Values estimated by a neural network for known or invented materials (not calculations)

Compound & Space group & Case & Theory & IP [eV] \\
\hline
zirconium tetraiodide & P2/c & (010) facet, from the bulk band edges & ML-hybrid DFT (HSE06) & 6.71 \\